Machine-learning estimates, not calculations

With estimated HSE06, we obtain for interstitial beryllium beside nitrogen substituting for carbon in 4H-SiC (remark: shallow levels aren't counted) a (+3/+1) level measured from the valence band maximum of 1.23 eV.
With ML-HSE06, we obtain for C on Hf's site next to F on O's site in m-HfO2 (remark: shallow levels aren't counted) a ε(+3/+2) above the valence band maximum of 0.25 eV.
With ML-estimated HSE06, we obtain for a vacancy of Cd next to interstitial O in zinc-blende CdTe (remark: shallow levels aren't counted) a 0/-1 thermodynamic level below the CBM of 0.78 eV.
With ML-HSE06, we obtain for the nearest-neighbour pair of the F_i defect and Te substituting for O in alpha-quartz SiO2 (P3221) (remark: shallow levels aren't counted) a transition level above valence band (+1/0) of 3 eV.
Calculations on the Y_Hf-Fe_i pair in Hf0.5Zr0.5O2 in hafnia's polar orthorhombic form, with Hf and Zr in alternate (001) planes with ML-HSE06 yield a neutral-state association energy of 3.38 eV.
Calculations on Sr at an Al site paired with an extra, interstitial H atom in α-Al2O3 with ML-estimated HSE06 yield a binding energy of the complex formed via Sr_Al(0) + H_i(+1) → Sr_Al–H_i(+1) of 0.66 eV.
Calculations on the Ca_Ga-Ti_Zn complex in InGaZnO4 (P2/m) (an ordered alloy) with surrogate HSE06 yield a Fermi-level-dependent binding energy at the valence band's top of 0.11 eV.
With surrogate r2SCAN, we obtain for Ca migration by the vacancy mechanism in ZrO2 (P42/nmc) (tetragonal, on Zr's site, paired with a vacancy of Zr, charge -6) a migration energy of 2.88 eV.